A fitted model's guesses for known or invented materials:

Formula	Symmetry	Case	Theory	Remark	Result
monoclinic F2K2O	C2/m	F–O antisite pair, charge: 0	ML-r²SCAN	-	swap energy ΔE_swap for two nearby atoms 2.26 eV
hexagonal BFe4Sm	P6/mmm	-	ML-r²SCAN	-	plasma energy 3.21 eV
amorphous SiO2 covered by Lu3Ir	-	-	ML-r²SCAN	a learned potential made the glass	ideal work of separation with unrelaxed surfaces 2.73 J/m²
monolayer MoSe2 on TiSe2	-	-	ML-r2SCAN+rVV10	-	work of separation without relaxation 0.28 J/m²
ScAl3/GaAs(001) Schottky junction	-	-	ML-r2SCAN with HSE06 band edges	this method failed a lab check	electron barrier height 0.39 eV
monoclinic AgAlSb2Se2Sr3	P2/m	-	ML-HSE	-	ΔHf -1.33 eV per atom
rhombohedral C3Cr2Mo2	R-3m	-	ML-r²SCAN	-	plasma energy 3.32 eV
Hg0.25Zn0.75Se0.625Te0.375/GaAs0.5625P0.4375 on MgTe(110)	-	-	ML-HSE06 with spin–orbit coupling	this method failed a lab check	barrier height for electrons going from the first layer to the second layer -0.25 eV